Estimated by a model fitted to DFT

ScPt3(110) (Pm-3m) on a SrCN2(11-20) (R-3m) substrate by ML-r2SCAN+rVV10 (remark: this method failed a lab check: work of separation) => separation work 1.24 J m⁻²